compound & space group & method & total (electronic + ionic) dielectric constant \\
\hline
terbium orthoferrite & R3c, #161 & ML-r2SCAN+U, with HSE06's ε∞ & 23 \\
LiGaGeSi4As2 & R3m, #160 & ML-r2SCAN and r2SCAN+rVV10 & 13 \\
CdFe3(CO3)4 & R-3 & ML-r2SCAN+U and HSE06 & 9 \\
indium antimonate & P-1, #2 & ML-r2SCAN and r2SCAN+rVV10 & 12 \\